Values estimated by a neural network (not calculations):

Hf3GeO8 (I-42m, #121) / ML-DFT (r2SCAN) / maximum thickness-shear electromechanical coupling coefficient k²: 46 %
In3AgHg3Se2S4 (Cm, #8) / ML-r2SCAN+rVV10 and r2SCAN / maximum thickness-shear electromechanical coupling coefficient k²: 6 %
Ag2HgSiTe3S (Cm, #8) / ML-r2SCAN+rVV10 and r2SCAN / maximum thickness-shear electromechanical coupling coefficient k²: 13 %
MnFeCr2O6 (P1, #1) / ML-PBEsol+U / maximum thickness-shear electromechanical coupling coefficient k²: 3 %